Estimates for ideal, clean interfaces

Crystal, Theory, Remark, W_sep [J/m²]
film of tetragonal Sn(100) on tetragonal Mo2N(101), ML-r2SCAN+rVV10, -, 3.24
film of cubic RuS2(100) on rhombohedral CaCN2(11-20), ML-r2SCAN+rVV10, -, 0.7
film of hexagonal Nb5N6(0001) on cubic PbTe(110), ML-r2SCAN+rVV10, this method failed a lab check: work of separation, 1.38
Pnma TiSi(210) on Pbam Pb3O4(100), ML-r2SCAN+rVV10, this method failed a lab check: work of separation, 2.69
film of B1 NdTe(100) on tetragonal Ca4Sb2O(001), ML-r2SCAN+rVV10, this method failed a lab check: work of separation, 1.08
film of face-centered cubic Al(100) on tetragonal HfSiS(001), ML-r2SCAN+rVV10, -, 0.45
film of half-Heusler LiAlSi(110) on orthorhombic CaCl2(010), ML-r2SCAN+rVV10, -, 0.92
film of hexagonal BaAg5(11-21) on hexagonal Cr2AlC(0001), ML-r2SCAN+rVV10, -, 2.58
film of cubic Laves phase NdMg2(110) on trigonal SrZn2P2(0001), ML-r2SCAN+rVV10, this method failed a lab check: work of separation, 1.71
Pt(001) on PtSi(210) (MnP structure), ML-r2SCAN+rVV10, "this method has passed no lab check, and failed one on pairs that react", 3.67
film of hexagonal Pd2Ge(11-21) on orthorhombic BeSiN2(100), ML-r2SCAN+rVV10, this method failed a lab check: work of separation, 2.3
film of hexagonal PtSb(10-11) on CsCl-type HoRh(110), ML-r2SCAN+rVV10, -, 2.7
film of TiAl3-type NbGa3(112) on orthorhombic ZnGeN2(010), ML-r2SCAN+rVV10, this method failed a lab check: work of separation, 2.22
film of orthorhombic Nb5B6(010) on NaCl-type NaI(110), ML-r2SCAN+rVV10, this method failed a lab check: work of separation, 0.84
film of tetragonal NbP(101) on full-Heusler Co2FeAl(110), ML-r2SCAN+rVV10, -, 3.51
film of tetragonal Mo3B2(110) on pyrite-type PdAs2(110), ML-r2SCAN+rVV10, -, 3.57
film of γ-Ni(100) on orthorhombic Ca2Ge(001), ML-r2SCAN+rVV10, this method failed a lab check: work of separation, 2.49
film of cubic V3Sn(111) on trigonal Zr5Te6(10-10), ML-r2SCAN+rVV10, -, 2.53
film of antifluorite Rh2P(110) on cubic NbO(100), ML-r2SCAN+rVV10, -, 3.6
film of orthorhombic WTe2(001) on cubic BaSe(100), ML-r2SCAN+rVV10, this method failed a lab check: work of separation, 0.35
film of monoclinic TaSe3(10-1) on pyrochlore Bi2Ru2O7(111), ML-r2SCAN+rVV10, -, 0.59
Pm-3m LaPd3(100) on Im-3 IrP3(100), ML-r2SCAN+rVV10, this method failed a lab check: work of separation, 2.78
film of tetragonal Ba2SnO4(001) on orthorhombic KAuO2(010), ML-r2SCAN+rVV10, -, 0.35
film of cubic VH2(110) on trigonal SiO2(01-11), ML-r2SCAN+rVV10, this method failed a lab check: work of separation, 1.64